| formula | space group | case | theory | remark | defect formation energy at the valence band maximum (q = 0) [eV] |
|---|---|---|---|---|---|
| cubic SiAs4Se8 | F-43m | Se_i defect, under the most favorable growth conditions for the defect | ML-r2SCAN+rVV10 with HSE06 band edges | further charges may be stable | 1.60 |
| BaZn(BSe3)F | P-6 | Si on B's site, in the growth that favours it most | ML-r2SCAN with HSE06 band edges | further charges may be stable | 2.00 |
| monoclinic rhodium phosphide RhP2 | P2_1/c | Se_P defect, under the most favorable growth conditions for the defect | ML-r2SCAN with HSE06 band edges | further charges may be stable | 0.79 |
| rhombohedral sodium yttrium sulfide NaYS2 | R-3m | Na_i defect, under the most favorable growth conditions for the defect | ML-r2SCAN+rVV10 with HSE06 band edges | further charges may be stable | 1.40 |
| LaCuOSe | P4/nmm | Mg on La's site, in the growth that favours it most | ML-r2SCAN with HSE06 band edges | further charges may be stable | 1.47 |
| tetragonal Cs-Au-Sn compound Cs4AuSn3 | I-4 | H_i defect, under the most favorable growth conditions for the defect | ML-r2SCAN with HSE06 band edges | further charges may be stable | 1.07 |
| BaSi4O9 | P321 | B on Si's site, in the growth that favours it most | ML-r2SCAN with HSE06 band edges | further charges may be stable | 1.70 |
| AgBiTe2 | R-3m | interstitial Ag, in the growth that favours it most | ML-r2SCAN with HSE06 band edges | further charges may be stable | 0.97 |